AsS2 (space group C2/m) by ML-HSE06 with spin–orbit coupling → effective mass of holes 0.46 m0
RbNa2UBr6 (space group R3) by ML-r2SCAN+U+rVV10 → effective mass of holes 42 m0
AgTiO2F (space group Ima2) by ML-r2SCAN → effective mass of holes 3.9 m0
K7Ba4TeIO9 (space group P21/m) by ML-r2SCAN → effective mass of holes 5.7 m0
Ba3PbTa2O9 (space group P-3m1) by ML-r2SCAN → effective mass of holes 0.60 m0
BaY2ZnS5 (space group I4/mcm) by ML-r2SCAN → effective mass of holes 0.78 m0
Al4BiAs3 (space group P-43m) by ML-r2SCAN+rVV10 → effective mass of holes 0.45 m0
MgUI5 (space group P3) by ML-r2SCAN+U → effective mass of holes 17.6 m0
ordered Cs0.5K0.5Br (space group R-3) by ML-r2SCAN+rVV10 → effective mass of holes 4.8 m0
Li8Cr9Fe3Ag4O24 (space group C2/m) by ML-r2SCAN+U+rVV10 → effective mass of holes 8.2 m0
Li4CaSb2 (space group R-3m) by ML-r2SCAN → effective mass of holes 0.38 m0
Mn2SnO6 (space group Pnma) by ML-r2SCAN+U → effective mass of holes 4.3 m0
ZnHI2 (space group P63/mmc) by ML-r2SCAN+rVV10 → effective mass of holes 1.46 m0
Li2GeCl4 (space group C2/c) by ML-r2SCAN+U → effective mass of holes 1.64 m0
NaLa3Ta8O25 (space group P4/m) by ML-r2SCAN → effective mass of holes 3.8 m0
NaBaScMoO6 (space group F-43m) by ML-r2SCAN → effective mass of holes 2.20 m0
Au3NbTe4 (space group P-43m) by ML-r2SCAN+rVV10 → effective mass of holes 0.43 m0
BiSnF7 (space group P21/c) by ML-r2SCAN → effective mass of holes 1.46 m0
LiBe2NbO4 (space group P-4) by ML-r2SCAN → effective mass of holes 1.57 m0
ordered Cs0.5Li0.5Br (space group Cmcm) by ML-r2SCAN+rVV10 → effective mass of holes 2.37 m0
LaCrO4Cl (space group C2/m) by ML-r2SCAN → effective mass of holes 2.29 m0
Mg7Be8GaS16 (space group P2) by ML-r2SCAN → effective mass of holes 4.2 m0
AgCuVO4 (space group Pnma) by ML-r2SCAN → effective mass of holes 5.2 m0
C14H19NO3S (space group P-1) by ML-r2SCAN+rVV10 → effective mass of holes 11.8 m0